Estimates from a network trained on simulations for possibly hypothetical materials:

| Compound | Theory | Remark | Electron tunneling barrier [eV] |
|---|---|---|---|
| amorphous Al₀.₇Sc₀.₃O₁.₅ gate dielectric on GaAs | ML-r2SCAN with hybrid band edges | a learned potential made the glass; this method failed a lab check | 2.33 |
| amorphous Ti₀.₉Si₀.₁O₂ gate dielectric on 4H-SiC | ML-r2SCAN with hybrid band edges | a learned potential made the glass; this method failed a lab check | -0.23 |